Estimated by a model fitted to DFT

Crystal & Method & Remark & Work of separation [J/m²] \\
\hline
Pm$\bar{3}$m KZnF$_{3}$ (100)/Pm$\bar{3}$m CsAu (100) stack & ML-r2SCAN+rVV10 & - & 0.82 \\
P6$_{3}$/mmc Mo$_{2}$GaC (0001)/P$\bar{3}$m1 CaI$_{2}$ (0001) stack & ML-r2SCAN+rVV10 & this method failed a lab check: work of separation & 0.35 \\